Estimated by a model fitted to DFT

When the barium–fluorine complex (Ba_{Si}–F_{i}) in Si2N2O in No. 36 is calculated with ML-HSE06 hybrid DFT, the pairing energy (Ba_{Si}′′ + F_{i}′′′ → (Ba_{Si}–F_{i})′′′′′, energy released on pairing) is -0.83 eV.
When the arsenic–copper complex (As_{Al}–Cu_{i}) in alpha-Al2O3 is calculated with ML-estimated HSE06 hybrid DFT, the pairing energy (p-type limit, EF = Ev, energy released on pairing) is -2.25 eV.
When the carbon–phosphorus complex (C_{Zn}–P_{Te}) in ZnTe is calculated with estimated HSE06 hybrid DFT, the pairing energy (C_{Zn}′′ + P_{Te}′ → (C_{Zn}–P_{Te})′′′, energy released on pairing) is -0.42 eV.
When the potassium–phosphorus complex (K_{C}–P_{C}) in cubic diamond (C) is calculated with surrogate HSE06 hybrid DFT, the pairing energy (K_{C}× + P_{C}• → (K_{C}–P_{C})•, energy released on pairing) is 1.35 eV.
When the boron–carbon complex (B_{Hf}–C_{Hf}) in m-HfO2 is calculated with ML-HSE06 hybrid DFT, the pairing energy (neutral defects, energy released on pairing) is 1.34 eV.
When the silicon–tantalum complex (Si_{N}–Ta_{B}) in h-BN in No. 194 is calculated with surrogate HSE06 hybrid DFT, the pairing energy (Si_{N}• + Ta_{B}• → (Si_{N}–Ta_{B})••, energy released on pairing) is 1.69 eV.
When the gallium–tantalum complex (Ga_{Hf}–Ta_{Zr}) in ordered Hf0.5Zr0.5O2 in No. 7 (ordered alloy) is calculated with ML-HSE06 hybrid DFT, the pairing energy (Ga_{Hf}′ + Ta_{Zr}× → (Ga_{Hf}–Ta_{Zr})′, energy released on pairing) is 0.12 eV.
When the complex formed by palladium at a substitutional site and interstitial vanadium in Si is calculated with estimated HSE06 hybrid DFT, the pairing energy (neutral defects, energy released on pairing) is 1.6 eV.
We ran ML-HSE06 hybrid DFT on the tin–vacancy complex (Sn_{Zn}–Vac_{Se}) in ZnSe and found that its pairing energy (neutral defects, energy released on pairing) is 1.55 eV.
We ran ML-estimated HSE06 hybrid DFT on the nitrogen–copper complex (N_{O}–Cu_{i}) in cubic Y2O3 and found that its pairing energy (N_{O}′ + Cu_{i}′ → (N_{O}–Cu_{i})′′, energy released on pairing) is 0.19 eV.
When the chlorine–sodium complex (Cl_{N}–Na_{Al}) in AlN is calculated with ML-predicted HSE06 hybrid DFT, the pairing energy (neutral defects, energy released on pairing) is 9.54 eV.
When the iron–iron complex (Fe_{In}–Fe_{In}) in InP is calculated with ML-HSE06 hybrid DFT, the pairing energy (EF = Ev + Eg/2, energy released on pairing) is 0.15 eV.
When the potassium–copper complex (K_{Sn}–Cu_{i}) in rutile SnO2 in No. 136 is calculated with ML-predicted HSE06 hybrid DFT, the pairing energy (K_{Sn}′′′ + Cu_{i}• → (K_{Sn}–Cu_{i})′′, energy released on pairing) is 1.91 eV.
We ran surrogate HSE06 hybrid DFT on the lutetium–selenium complex (Lu_{Si}–Se_{O}) in alpha-quartz SiO2 in No. 154 and found that its pairing energy (Lu_{Si}• + Se_{O}• → (Lu_{Si}–Se_{O})••, energy released on pairing) is 3.64 eV.
We ran ML-HSE06 hybrid DFT on the indium–nitrogen complex (In_{C}–N_{i}) in 4H-SiC in No. 186 and found that its pairing energy (In_{C}× + N_{i}× → (In_{C}–N_{i})×, energy released on pairing) is 1.02 eV.
When the magnesium–rhenium complex (Mg_{Ga}–Re_{Ga}) in GaAs is calculated with ML-predicted HSE06 hybrid DFT, the pairing energy (Mg_{Ga}′ + Re_{Ga}• → (Mg_{Ga}–Re_{Ga})×, energy released on pairing) is 0.35 eV.
We ran ML-HSE06 hybrid DFT on interstitial O next to interstitial vanadium (V, which isn't a vacancy) in cubic BAs in F-43m and found that its pairing energy (neutral defects, energy released on pairing) is 0.63 eV.
When the gallium–hafnium complex (Ga_{Si}–Hf_{Si}) in beta-Si3N4 is calculated with ML-predicted HSE06 hybrid DFT, the pairing energy (Ga_{Si}′ + Hf_{Si}′′ → (Ga_{Si}–Hf_{Si})′′′, energy released on pairing) is -0.88 eV.
We ran estimated HSE06 hybrid DFT on the lanthanum–magnesium complex (La_{Ga}–Mg_{Ga}) in GaN and found that its pairing energy (neutral defects, energy released on pairing) is 0.71 eV.
We ran ML-HSE06 hybrid DFT on Sb on Ce's site next to interstitial Mn in ceria (CeO2) in Fm-3m and found that its pairing energy (Sb_{Ce}× + Mn_{i}× → (Sb_{Ce}–Mn_{i})×, energy released on pairing) is 0.93 eV.
When the tin–potassium complex (Sn_{Ge}–K_{i}) in Ge is calculated with surrogate HSE06 hybrid DFT, the pairing energy (n-type limit, EF = Ec, energy released on pairing) is 0.06 eV.
When Re on Zn's site next to interstitial Co in InGaZnO4 in P2/m (an ordered alloy) is calculated with ML-predicted HSE06 hybrid DFT, the pairing energy (Re_{Zn}•• + Co_{i}•• → (Re_{Zn}–Co_{i})••••, energy released on pairing) is -1.23 eV.
We ran ML-estimated HSE06 hybrid DFT on the nitrogen–phosphorus complex (N_{Se}–P_{Se}) in 2H-WSe2 and found that its pairing energy (N_{Se}× + P_{Se}′ → (N_{Se}–P_{Se})′, energy released on pairing) is 0.05 eV.
When the silver–lithium complex (Ag_{W}–Li_{W}) in 2H-WS2 in No. 194 is calculated with estimated HSE06 hybrid DFT, the pairing energy (p-type limit, EF = Ev, energy released on pairing) is 1.44 eV.
We ran estimated HSE06 hybrid DFT on the silicon–yttrium complex (Si_{O}–Y_{Ga}) in beta-Ga2O3 and found that its pairing energy (Si_{O}′ + Y_{Ga}× → (Si_{O}–Y_{Ga})′, energy released on pairing) is -0.26 eV.
We ran estimated HSE06 hybrid DFT on the tungsten–potassium complex (W_{Ge}–K_{i}) in α-quartz GeO2 in No. 152 and found that its pairing energy (W_{Ge}• + K_{i}• → (W_{Ge}–K_{i})••, energy released on pairing) is -0.44 eV.
When the aluminum–niobium complex (Al_{La}–Nb_{La}) in A-type La2O3 is calculated with estimated HSE06 hybrid DFT, the pairing energy (Al_{La}× + Nb_{La}•• → (Al_{La}–Nb_{La})••, energy released on pairing) is 0.43 eV.
We ran ML-predicted HSE06 hybrid DFT on N on Sb's site next to N on Sb's site in zinc-blende GaSb in F-43m and found that its pairing energy (neutral defects, energy released on pairing) is -0.18 eV.
When the arsenic–vacancy complex (As_{Mo}–Vac_{Mo}) in 2H-MoS2 is calculated with ML-estimated HSE06 hybrid DFT, the pairing energy (As_{Mo}′ + Vac_{Mo}′′ → (As_{Mo}–Vac_{Mo})′′′, energy released on pairing) is -0.08 eV.
When the boron–titanium complex (B_{Zr}–Ti_{Zr}) in monoclinic ZrO2 is calculated with surrogate HSE06 hybrid DFT, the pairing energy (neutral defects, energy released on pairing) is 0.31 eV.
When the beryllium–vacancy complex (Be_{Mg}–Vac_{O}) in MgO is calculated with ML-HSE06 hybrid DFT, the pairing energy (Be_{Mg}′ + Vac_{O}× → (Be_{Mg}–Vac_{O})′, energy released on pairing) is 0.36 eV.
We ran ML-predicted HSE06 hybrid DFT on the complex formed by substitutional lutetium on the hafnium site and interstitial vanadium in zircon-type HfSiO4 and found that its pairing energy (EF = Ev + Eg/2, energy released on pairing) is 1.06 eV.